# Machine-learning estimates for possibly hypothetical materials (not first-principles results)

Calculations on amorphous As28Ga15S57 with ML-HSE06 (remark: a learned potential made the glass) yield a predicted electronic gap not counting tail states of 2.38 eV.